Machine-learning estimates, not calculations

With ML-predicted r²SCAN+rVV10, we obtain for the corundum-structured Ga<sub>2</sub>O<sub>3</sub> (0001)/Ag (001) interface (remark: this method failed a lab check: a work of adhesion's change between two substrates) a work of separation of 1.06 J/m². With ML-predicted r²SCAN+rVV10, we obtain for the AgInS<sub>2</sub> (110)/LiZnP (110) interface a work of separation of 1.37 J/m². Calculations on the hexagonal NbN (10-11)/Ru (10-10) interface with ML-predicted r²SCAN+rVV10 yield a work of separation of 4.86 J/m². Calculations on the SmSF (001)/Ga<sub>2</sub>AsP (112) [zincblende (110)] interface with ML-predicted r²SCAN+rVV10 yield a work of separation of 0.52 J/m². With ML-predicted r²SCAN+rVV10, we obtain for Pm-3m NdZn(100) on Pcca BiGaO3(100) (remark: this method failed a lab check: work of separation) a work of separation of 3.11 J/m². Calculations on the Pt<sub>2</sub>Ge (10-10)/Sr (10-10) interface with ML-predicted r²SCAN+rVV10 yield a work of separation of 2.79 J/m². With ML-predicted r²SCAN+rVV10, we obtain for P63/mmc Ti(10-10) on Ama2 Sr2GeSe4(100) (remark: this method failed a lab check: work of separation) a work of separation of 2.37 J/m². With ML-predicted r²SCAN+rVV10, we obtain for P6/mmm HfB2(10-11) on Pm-3m AuZn(110) a work of separation of 2.78 J/m². Calculations on the MoO<sub>3</sub> (100)/Ga<sub>2</sub>AsP (100) [zincblende (110)] interface with ML-predicted r²SCAN+rVV10 yield a work of separation of 0.46 J/m². Calculations on the Co<sub>2</sub>MnSi (111)/Sr<sub>2</sub>NBr (0001) interface with ML-predicted r²SCAN+rVV10 (remark: this method failed a lab check: work of separation) yield a work of separation of 0.64 J/m². With ML-predicted r²SCAN+rVV10, we obtain for R-3m PdCoO2(0001) on Cmcm LaRh(001) a work of separation of 4.14 J/m². Calculations on P63/mmc Re(0001) on I4/m Nb4N5(001) with ML-predicted r²SCAN+rVV10 yield a work of separation of 2.72 J/m². With ML-predicted r²SCAN+rVV10, we obtain for the YB<sub>2</sub> (11-20)/RuP<sub>2</sub> (101) interface (remark: this method failed a lab check: work of separation) a work of separation of 3.06 J/m². Calculations on Fm-3m VH2(111) on Fm-3m ScS(100) with ML-predicted r²SCAN+rVV10 yield a work of separation of 1.09 J/m². Calculations on the Au (111)/Cu<sub>2</sub>SnTe<sub>3</sub> (121) interface with ML-predicted r²SCAN+rVV10 yield a work of separation of 1.04 J/m². Calculations on the Th (111)/SrNbO<sub>3</sub> (010) interface with ML-predicted r²SCAN+rVV10 yield a work of separation of 1.99 J/m². Calculations on the hexagonal NbN (10-10)/FeB (110) interface with ML-predicted r²SCAN+rVV10 yield a work of separation of 2.64 J/m². Calculations on Zr(0001) on RuO2(110) (rutile structure) with ML-predicted r²SCAN+rVV10 (remark: this method has passed no lab check, and failed one on pairs that react) yield a work of separation of 6.33 J/m². Calculations on the Nb<sub>2</sub>GaC (0001)/La<sub>2</sub>O<sub>2</sub>Se (0001) interface with ML-predicted r²SCAN+rVV10 (remark: this method failed a lab check: work of separation) yield a work of separation of 1.81 J/m². With ML-predicted r²SCAN+rVV10, we obtain for I4/mmm Th2N2Te(101) on P-3m1 Sm2O2S(0001) a work of separation of 1.08 J/m². Calculations on R-3m NiCl2(0001) on Pnma GeSe(100) with ML-predicted r²SCAN+rVV10 yield a work of separation of 0.29 J/m². With ML-predicted r²SCAN+rVV10, we obtain for the NbRh<sub>3</sub> (110)/MnIr (112) interface a work of separation of 5.7 J/m². Calculations on the TiH<sub>2</sub> (112)/OsAl<sub>2</sub> (001) interface with ML-predicted r²SCAN+rVV10 (remark: this method failed a lab check: work of separation) yield a work of separation of 2.3 J/m². Calculations on the VB (111)/KNO<sub>3</sub> (11-20) interface with ML-predicted r²SCAN+rVV10 (remark: this method failed a lab check: work of separation) yield a work of separation of 1.23 J/m².